Machine-learning estimates, not calculations

R-3m Ge4As2Te7(0001) on Fm-3m Li3Sb(111); ML-estimated r2SCAN+rVV10; work of separation (WoS) 0.51 J m⁻²
CoAl (110) on top of BaSO₄ (100) (baryte structure); ML-estimated r2SCAN+rVV10 (remark: this method failed a lab check: a work of adhesion's change between two substrates); interfacial cleavage energy 0.5 J m⁻²
W (111) (Im-3m) on Ga₂Te₅ (101) (I4/m); ML-estimated r2SCAN+rVV10 (remark: this method failed a lab check: work of separation); work of separation (WoS) 2.9 J m⁻²
TiAl (110) (P4/mmm) on MgF₂ (110) (P4₂/mnm); ML-estimated r2SCAN+rVV10 (remark: this method failed a lab check: work of separation); work of separation (WoS) 0.64 J m⁻²
CuAu (101) on top of NiGe (210) (MnP structure); ML-estimated r2SCAN+rVV10 (remark: this method has passed no lab check, and failed one on pairs that react); interfacial cleavage energy 2.21 J m⁻²
Mo₃B₂ (110) (P4/mbm) on Rh (110) (Fm-3m); ML-estimated r2SCAN+rVV10; work of separation (WoS) 5.68 J m⁻²
P6222 NbGe2(0001) on C2/m In2Ge2O7(010); ML-estimated r2SCAN+rVV10 (remark: this method failed a lab check: work of separation); work of separation (WoS) 1.83 J m⁻²
FeNi (101) (P4/mmm) on BaTe₂ (112) (I4/mcm); ML-estimated r2SCAN+rVV10 (remark: this method failed a lab check: work of separation); work of separation (WoS) 1.61 J m⁻²
NbN (10-11) (P-6m2) on Ta (110) (Im-3m); ML-estimated r2SCAN+rVV10; work of separation (WoS) 4.62 J m⁻²
R-3c LaCuO3(11-20) on P6/mmm ThNi2(10-10); ML-estimated r2SCAN+rVV10; work of separation (WoS) 5.89 J m⁻²
ZrRu (100) (Pm-3m) on RbAlF₄ (111) (P4/mbm); ML-estimated r2SCAN+rVV10 (remark: this method failed a lab check: work of separation); work of separation (WoS) 1.11 J m⁻²
LaMg₂ (111) (Fd-3m) on Be (0001) (P6₃/mmc); ML-estimated r2SCAN+rVV10; work of separation (WoS) 2.49 J m⁻²
V (100) (Im-3m) on LuPd (100) (Pm-3m); ML-estimated r2SCAN+rVV10; work of separation (WoS) 3.47 J m⁻²
HfC (100) (Fm-3m) on PbSe (100) (Fm-3m); ML-estimated r2SCAN+rVV10 (remark: this method failed a lab check: work of separation); work of separation (WoS) 0.73 J m⁻²
YbIn (110) (Pm-3m) on Co₂AlSi₂ (0001) (P-3m1); ML-estimated r2SCAN+rVV10; work of separation (WoS) 2.39 J m⁻²
Bi₁₂SiO₂₀ (110) (I23) on Bi₁₂GeO₂₀ (110) (I23); ML-estimated r2SCAN+rVV10; work of separation (WoS) 1.28 J m⁻²
P-6m2 WC(10-10) on P6422 TaSi2(10-11); ML-estimated r2SCAN+rVV10; work of separation (WoS) 4.23 J m⁻²
TiAl₃ (001) (I4/mmm) on SrZnF₄ (001) (I4₁/a); ML-estimated r2SCAN+rVV10 (remark: this method failed a lab check: work of separation); work of separation (WoS) 1.17 J m⁻²
HfRu (100) (Pm-3m) on Cu₂ZnGeS₄ (001) (I-42m); ML-estimated r2SCAN+rVV10 (remark: this method failed a lab check: work of separation); work of separation (WoS) 2.89 J m⁻²
P4mm PbTiO3(100) on R-3m Sr2NBr(0001); ML-estimated r2SCAN+rVV10; work of separation (WoS) 0.29 J m⁻²
Sr₂NBr (0001) (R-3m) on YOF (0001) (R-3m); ML-estimated r2SCAN+rVV10; work of separation (WoS) 0.22 J m⁻²
Co (0001) (P6₃/mmc) on NdZn (111) (Pm-3m); ML-estimated r2SCAN+rVV10; work of separation (WoS) 3.07 J m⁻²
WC (10-10) (P-6m2) on Ba₄As₂O (001) (I4/mmm); ML-estimated r2SCAN+rVV10 (remark: this method failed a lab check: work of separation); work of separation (WoS) 1.2 J m⁻²
HfTe₂ (0001) (P-3m1) on ZnGa₂O₄ (110) (Fd-3m); ML-estimated r2SCAN+rVV10 (remark: this method failed a lab check: work of separation); work of separation (WoS) 0.33 J m⁻²